TiAl3/O-terminated diamond(110) Schottky junction / ML-r²SCAN with HSE06 band edges (remark: this method failed a lab check) / barrier height ΦBn: 2.96 eV
GdLa8Os2 in C2/m, monoclinic / ML-DFT (r2SCAN) / enthalpy of formation: -0.09 eV/atom